formula; space group; theory; spectral reflectance R(λ) at 550 nm [%]
Nb4CoW5; P4/mmm; ML-r²SCAN; 56.8
Nb2AuC; P63/mmc; ML-r²SCAN; 50.7
Ba2Hf2O5; Imma; ML-r²SCAN; 15.2
Sc2HPt2; P4/mbm; ML-r²SCAN; 47.3
Ca3RuC4; F-43m; ML-r²SCAN; 37.6
LaZrPd4Sc2; P-6m2; ML-r²SCAN; 41.7
Ti8Al3PW8C12; Fm-3m; ML-r²SCAN; 50.0
TiIrGe; Pnma; ML-r²SCAN; 51.8
Th6IrPtRh5S10; P312; ML-r²SCAN; 38.4
NiCo3; Pm-3m; ML-r²SCAN; 63.2
ErScNi; Pm; ML-r²SCAN; 50.9
Tb7Lu7Mg2Al7; F-43m; ML-r²SCAN; 56.6
Nb2Cr; Cmcm; ML-r²SCAN; 61.2
Zn3Ru3Ge2Si; P-62m; ML-r²SCAN; 47.6
Ni2Cu3Ga8; Cmmm; ML-r²SCAN; 59.2
YZn5PdRh; P-3; ML-r²SCAN; 59.9
Ca8Pt2Ga; C2/m; ML-r²SCAN; 59.5
Nb5Pd3; I-4m2; ML-r²SCAN; 60.7
Ru2NbGe; P63mc; ML-r²SCAN; 55.5
Y2Au4In3; P-3m1; ML-r²SCAN; 71.0
BaNi2As2; I4/mmm; ML-r²SCAN; 34.9
RhCu3Si2; Pmc21; ML-r²SCAN; 52.7
ScCo4Ir; F-43m; ML-r²SCAN; 57.3
PtIrPd; Imma; ML-r²SCAN; 77.2